# Learned estimates of DFT results

ML-r2SCAN+rVV10 with HSE06 band edges gives the Ru (0001)/Si<sub>2</sub>N<sub>2</sub>O (010) (sinoite structure) interface an electron barrier of 4.3 eV.

ML-DFT-r2SCAN gives a (121)-oriented surface of Ca<sub>3</sub>Cu<sub>4</sub>Sb<sub>4</sub> [Immm] a work function of 3.9 eV.

ML-DFT-r2SCAN predicts that BaB<sub>2</sub>TeO<sub>6</sub> [P2<sub>1</sub>] has a static permittivity of 11.

ML-DFT-HSE06 gives F on S's site in Sc3In2AgS8 [Pmn21] (remark: further charges may be stable) a transition level above valence band (0/-1) of 2.0 eV.

ML-DFT-r2SCAN predicts that Ca<sub>2</sub>HfPt<sub>4</sub>Si<sub>3</sub> [P3m1] has a shear modulus of 41 GPa.

ML-r2SCAN+rVV10 with HSE06 band edges predicts that R-3m Bi(01-12) on P-6m2 InSe(0001) (remark: this method failed a lab check) has an electron barrier of -0.3 eV.

ML-DFT-r2SCAN predicts that SrV<sub>4</sub>O<sub>10</sub> [I4/mmm] has an energy of formation of -2.7 eV/atom.

ML-DFT-HSE06 gives Ra<sub>2</sub>CoF<sub>6</sub> [I4/mmm] an electronic permittivity of 2.5.

ML-DFT-HSE06 predicts that Sr<sub>3</sub>Mn<sub>2</sub>Cu<sub>2</sub>As<sub>4</sub> [P-3m1] has an estimated band gap of 0.6 eV.

ML-r2SCAN+rVV10 predicts that BL ZrSiTe<sub>4</sub> (remark: this method failed a lab check) has a work of separation of 0.34 J/m².

ML-r2SCAN with HSE06 band edges gives a tantalum interstitial in Ca<sub>3</sub>Ta<sub>4</sub>Cl<sub>2</sub>O<sub>16</sub> [P-1] (remark: further charges may be stable) a transition level above valence band (+1/0) of 3.1 eV.

ML-r2SCAN+rVV10 gives NaLaGe<sub>2</sub>Te<sub>2</sub>O<sub>12</sub> [P312] an estimated band gap of 3.9 eV.